| Compound | Symmetry | Case | Method | Remark | Result |
|---|---|---|---|---|---|
| Al0.25Ga0.75As0.75Sb0.25/In0.6875Ga0.3125As0.1875P0.8125 on InP(001) | - | - | ML-HSE06+SOC | this method failed a lab check | electron barrier from the first layer into the second -0.22 eV |
| TiCsPS<sub>5</sub> | P-1, no. 2 | calculated at 300 K | ML-r²SCAN+rVV10 | - | isotopically pure lattice thermal conductivity 0.88 W/(m K) |
| AgBF<sub>4</sub> (silver fluoborate) | Pnma, no. 62 | (101) surface, from the bulk band edges | ML-r²SCAN | - | ionization energy 7.51 eV |
| Nb<sub>2</sub>O<sub>5</sub> (diniobium pentoxide) | C2/c, no. 15 | substitutional Hf on the Nb site (HfNb), under the most favorable growth conditions for the defect | ML-r²SCAN with HSE06 band edges | further charges may be stable | formation energy with Fermi level in mid gap 0.15 eV |
| AgY<sub>3</sub>SiS<sub>7</sub> | P6<sub>3</sub>, no. 173 | - | ML-r²SCAN | without LO-TO splitting | highest zone-center phonon 555 cm⁻¹ |
| P-4m2 CdZnTe<sub>2</sub>(001) [zincblende (100)] on Pnma Nb<sub>2</sub>C(100) | - | - | ML-r²SCAN+rVV10 | this method failed a lab check | work of separation 2.26 J/m² |
| GeSeS | P2<sub>1</sub>/c, no. 14 | substitutional F on the Se site (FSe) | ML-HSE06 | further charges may be stable | transition level above valence band (0/-1) 1.44 eV |
| MnMg<sub>7</sub>Se<sub>6</sub>S<sub>2</sub> | P-1, no. 2 | substitutional Al on the Mn site (AlMn) | ML-r²SCAN with HSE06 band edges | further charges may be stable | transition level above valence band (0/-1) 2.80 eV |